These calculated values have been blurred a little, so none is exact.

The approximate HSE06 + spin-orbit coupling data give the shift in the Schottky barrier for electrons for the phosphorus dopant replacing silicon at film site 1, next to 1 Co and 4 Si atoms, in sample 2 of an amorphous Co0.50Si0.50 contact to silicon as about -0.21 eV.
The approximate r2SCAN with HSE06 band edges prediction for the Schottky barrier to the valence band of β-Ga2O3(100) with a TiAl3 overlayer (remark: this method failed its lab check) is about 3.90 eV.
The predicted barrier height for holes going from MgAl2S4 to MoO3 for a vertical MoO3/MgAl2S4 heterostructure of monolayers (remark: unreliable, as it has next to no gap; this method failed a lab check: barrier for holes), using approximate r2SCAN+rVV10 with HSE06 band edges, is about 1.91 eV.
For a vacant hafnium site paired with a titanium dopant on a hafnium site (Va_{Hf}–Ti_{Hf}) in ferroelectric orthorhombic hafnium oxide (remark: Ti_Hf–v_Hf(-5) may not be converged; Ti_Hf–v_Hf(-6) may not be converged; Ti_Hf–v_Hf can rearrange into a lower defect), the approximate DFT-HSE06 Ec − ε(-5/-6) is 0.20 eV.
